Machine-learning estimates, not calculations

- Ir(100)/MnAl(201): ML-predicted r²SCAN+rVV10 work of separation 5.4 J/m²